Machine-learning estimates, not calculations

crystal, space group, case, method, remark, result
4H-SiC, P63mc, Br on C's site next to Te on C's site, ML-estimated HSE06, shallow levels aren't counted, transition level above valence band (+1/0) 2.65 eV
hcp Ru, -, vacancy-mediated hafnium diffusion on the ruthenium sublattice, estimated r²SCAN, -, migration barrier 2.53 eV
wurtzite GaN, P63mc, aluminum at the gallium position adjacent to silicon at the nitrogen position, ML-estimated HSE06, shallow levels aren't counted, transition level above valence band (0/-1) 1.51 eV
InGaZnO4, P2/m, "Al on In's site next to a vacancy of In, an ordered alloy", surrogate HSE06, shallow levels aren't counted, transition level above valence band (+1/0) 0.56 eV
Si-I, -, platinum on a lattice site adjacent to chlorine in an interstitial position, ML-estimated HSE06, shallow levels aren't counted, transition level above valence band (+1/0) 0.58 eV
rhombohedral LaAlO3, R-3c, Br on O's site next to Mg on Al's site, surrogate HSE06, shallow levels aren't counted, transition level above valence band (+2/0) 0.66 eV
cubic CaF2, -, carbon at the calcium position adjacent to beryllium in an interstitial position, ML-estimated HSE06, -, binding energy (positive if they attract) (C_Ca(0) + Be_i(+2) → C_Ca–Be_i(+2)) 1.76 eV
zinc-blende GaAs, -, arsenic-on-gallium antisite adjacent to rhenium at the gallium position, surrogate HSE06, -, binding energy (positive if they attract) (As_Ga(+1) + Re_Ga(0) → As_Ga–Re_Ga(+1)) 0.27 eV
ZnO, P63mc, "Se migration by the interstitial mechanism, wurtzite, charge 0", ML-predicted r²SCAN, -, migration barrier 0.82 eV
zinc-blende SiGe, -, "boron at the silicon position adjacent to iron in an interstitial position, alloy with ordered site occupancy", ML-estimated HSE06, -, binding energy (positive if they attract) (B_Si(-1) + Fe_i(+1) + h⁺ → B_Si–Fe_i(+1)) 0.54 eV
ZB InP, -, tin at the indium position adjacent to chromium in an interstitial position, ML-estimated HSE06, shallow levels aren't counted, transition level above valence band (+3/+2) 0.05 eV
monoclinic Ga2O3, -, sulfur at the oxygen position adjacent to potassium in an interstitial position, ML-HSE06, -, binding energy (positive if they attract) (between neutral defects) 0.02 eV